Estimated by a model fitted to DFT

At the ML-HSE06 level, a pair made of the vanadium interstitial and the Cu interstitial in elemental silicon shows a complex binding energy ((Cu<sub>i</sub>-vanadium<sub>i</sub>)<sup>2+</sup> from Cu<sub>i</sub><sup>+</sup> + vanadium<sub>i</sub><sup>+</sup>, energy released on pairing) of 0.09 eV. According to ML-HSE06, Ca on B's site next to Se on N's site in BN (F-43m) has a complex binding energy (neutral pair from neutral constituents, energy released on pairing) of 5.59 eV. At the estimated HSE06 level, the (Mg<sub>Si</sub> + F<sub>C</sub>) complex in 4H-carborundum shows a complex binding energy (Fermi energy at the valence band edge, energy released on pairing) of 2.17 eV. At the ML-predicted HSE06 level, the (Ca<sub>Zn</sub> + Be<sub>Zn</sub>) complex in zinc monoxide shows a complex binding energy ((Be<sub>Zn</sub>-Ca<sub>Zn</sub>)<sup>0</sup> from Be<sub>Zn</sub><sup>0</sup> + Ca<sub>Zn</sub><sup>0</sup>, energy released on pairing) of 0.18 eV. At the estimated HSE06 level, the (Sb<sub>Ge</sub> + C<sub>Ge</sub>) complex in germanium shows a complex binding energy (Fermi energy at the conduction band edge, energy released on pairing) of 0.13 eV. According to surrogate HSE06, the (Zr<sub>Sn</sub> + In<sub>Sn</sub>) complex in rutile tin(IV) oxide has a complex binding energy (neutral pair from neutral constituents, energy released on pairing) of 0.36 eV. At the surrogate HSE06 level, the (Zn<sub>Al</sub> + K<sub>Al</sub>) complex in aluminium nitride shows a complex binding energy ((K<sub>Al</sub>-Zn<sub>Al</sub>)<sup>0</sup> from K<sub>Al</sub><sup>0</sup> + Zn<sub>Al</sub><sup>0</sup>, energy released on pairing) of 0.82 eV. At the ML-HSE06 level, C on O's site next to Ga on Sc's site in cubic Sc2O3 (Ia-3) shows a complex binding energy ((C<sub>O</sub>-Ga<sub>Sc</sub>)<sup>2+</sup> from C<sub>O</sub><sup>2+</sup> + Ga<sub>Sc</sub><sup>0</sup>, energy released on pairing) of 1.72 eV. At the ML-predicted HSE06 level, Be on Al's site next to Mg on Al's site in α-Al2O3 (R-3c) shows a complex binding energy ((Be<sub>Al</sub>-Mg<sub>Al</sub>)<sup>2-</sup> from Be<sub>Al</sub><sup>-</sup> + Mg<sub>Al</sub><sup>-</sup>, energy released on pairing) of -0.45 eV. At the ML-HSE06 level, the (Cr<sub>i</sub> + Sc<sub>Zr</sub>) complex in monoclinic zirconium(IV) oxide shows a complex binding energy ((Sc<sub>Zr</sub>-Cr<sub>i</sub>)<sup>+</sup> from Sc<sub>Zr</sub><sup>-</sup> + Cr<sub>i</sub><sup>2+</sup>, energy released on pairing) of 0.78 eV. According to estimated HSE06, Ca on Ga's site next to a vacancy of O in beta-Ga2O3 (C2/m) has a complex binding energy (neutral pair from neutral constituents, energy released on pairing) of 2.38 eV. At the estimated HSE06 level, the (Hf<sub>Mo</sub> + Fe<sub>Mo</sub>) complex in molybdenite (moly disulfide) (P6<sub>3</sub>/mmc, hexagonal) shows a complex binding energy (Fermi energy at the conduction band edge, energy released on pairing) of -0.09 eV.